{"compound": "Ag1 Ge2 Mg1 Sr1", "space_group": "P31m", "method": "ML-r2SCAN, from the Fermi surface", "average Drude plasma frequency [eV]": 4.1}
{"compound": "Hf4 Rh7 Si6", "space_group": "Im-3m", "method": "ML-r²SCAN", "orientation-averaged linear expansion coefficient α(300 K) [ppm/°C]": 8}
{"compound": "Cu1 Se2 Y1", "space_group": "P212121", "method": "ML-r²SCAN", "static dielectric constant κ": 17}
{"compound": "S4 Tc2 Te4 Zn1", "space_group": "P-1", "method": "ML-r2SCAN+U+rVV10", "effective mass of holes [m₀]": 1.1}
{"compound": "NbNi3/GaAs(110)", "method": "ML-r²SCAN", "interfacial energy per unit area (γ_int) [J/m²]": 1.0}
{"compound": "Hf3TeP2Pd18", "space_group": "P4/mmm", "method": "ML-r²SCAN", "bare plasma frequency ω_pl [eV]": 2.7}
{"compound": "Si37.2Mg1.2O33.9N27.7 glass", "method": "ML-r2SCAN+rVV10", "remark": "a learned potential made the glass", "formation energy E_f [eV per atom]": -2.0}
{"compound": "NiAl(110) on LaScO3(001) (orthorhombic perovskite structure)", "method": "ML-r2SCAN+rVV10 with HSE06 band edges", "φ_Bn [eV]": 2.2}
{"compound": "N4 Pd4 Ta3", "space_group": "R32", "method": "ML-r²SCAN", "shear modulus [GPa]": 85}
{"compound": "Co2 Pt1 Sc1 Zn4", "space_group": "I-4", "method": "ML-r²SCAN", "bare plasma frequency ω_pl [eV]": 2.7}
{"compound": "Y13.3Ga12.8Al8.3Mg7O58.6 glass", "method": "an ML model of a learned potential", "volumetric mass density [g cm⁻³]": 4.2}
{"compound": "S7 Sb4 Te1 Tl4", "space_group": "R3m", "method": "ML-r2SCAN+rVV10, without spin-orbit coupling, over all directions", "CBM effective mass [m₀]": 0.24}
{"compound": "amorphous Si66Y34 oxynitride with 23% N", "method": "ML-r2SCAN+rVV10", "remark": "a learned potential made the glass", "volumetric mass density [g cm⁻³]": 3.6}
{"compound": "O20 Sn7 Ti3", "space_group": "Cmmm", "system": "point defect As_Sn", "method": "ML-DD-RSH-CAM", "remark": "further charges may be stable", "donor level (+/0) above E_v [eV]": 3.5}
{"compound": "HfB2/Ge(111)", "method": "ML-r2SCAN with HSE06 band edges", "remark": "this method failed a lab check", "φ_Bn [eV]": 0.6}
{"compound": "glassy Sn7Si3", "method": "ML-r2SCAN with HSE06's shift", "remark": "a learned potential made the glass; this method failed a lab check", "estimated E_g (Tauc) [eV]": 0.5}
{"compound": "Hf2 Ta6 W1 Zr12", "space_group": "C2/c", "method": "ML-r²SCAN", "E_f [eV per atom]": 0.1}
{"compound": "(11-20)-oriented As1 C4 In1 surface", "space_group": "P63mc", "method": "ML-r2SCAN+rVV10", "IP [eV]": 5.0}
{"compound": "Ni1 O5 Ti2", "space_group": "C2/c", "system": "at 300 K", "method": "ML-r2SCAN+U", "isotopically pure lattice thermal conductivity [W/(m K)]": 8}
{"compound": "Ca3Ni6GaB2", "space_group": "R-3m", "method": "ML-r²SCAN", "K_0 [GPa]": 112}
{"compound": "(1 0 0)-oriented Cd2 O8 Ti3 surface", "space_group": "P-1", "method": "ML-r²SCAN", "surface energy per unit area [J/m²]": 0.9}
{"compound": "TaPt", "space_group": "P63/mmc", "system": "Ta migration by the interstitial mechanism, path: the easiest", "method": "ML-r2SCAN on a learned potential's paths", "diffusion barrier [eV]": 0.9}
{"compound": "glassy cobalt-iron-tungsten (71 at.% Co, 18 at.% Fe and 11 at.% W)", "method": "ML-r²SCAN", "remark": "a learned potential made the glass", "volumetric mass density [g cm⁻³]": 10.3}
{"compound": "film of trigonal Pr2O3(0001) on hexagonal ZnO(11-20)", "method": "ML-r2SCAN+rVV10 with HSE06 band edges", "remark": "4f levels left out", "valence band discontinuity ΔE_v (positive if higher in Pr2O3) [eV]": -0.1}
{"compound": "S2 Si1 Zn2", "space_group": "Imm2", "method": "ML-r2SCAN+rVV10", "lattice contribution to the thermal conductivity at 300 K (directional average, single isotope per element, r2SCAN + BTE) [W/(m K)]": 15}
{"compound": "Ge1 Pd4 Si3", "space_group": "Pm", "method": "ML-r²SCAN", "bulk resistivity at room temperature [μΩ-cm]": 17}
{"compound": "K22.3Hf10.7Ta9.9O57.2 glass", "method": "ML-r2SCAN+rVV10", "remark": "a learned potential made the glass", "elastic modulus [GPa]": 49}
{"compound": "Co1 Fe9 Zr2", "space_group": "R-3m", "method": "ML-r²SCAN", "K_0 [GPa]": 154}
{"compound": "amorphous Sb94Zn6 oxide", "method": "ML-r²SCAN", "remark": "a learned potential made the glass", "static dielectric constant ε_0": 15}
{"compound": "(0 1 1)-oriented In3 Li3 S4 Se4 Si1 surface", "space_group": "P2", "method": "ML-r2SCAN+rVV10", "surface energy per unit area [J/m²]": 0.5}
{"compound": "Ge1 N4 Sr4", "space_group": "P21/c", "method": "ML-r²SCAN", "effective mass of holes [m₀]": 4}
{"compound": "Ba2HfSn3GeS2O6", "space_group": "P-1", "method": "ML-r²SCAN", "CBM effective mass [m₀]": 0.5}